# Predictions of a model fitted to DFT for materials that may not exist

Cu (001) on top of Li₃PO₄ (010) was studied in ML-r2SCAN+rVV10 with HSE06 band edges, where its n-type Schottky barrier equals 4.13 eV.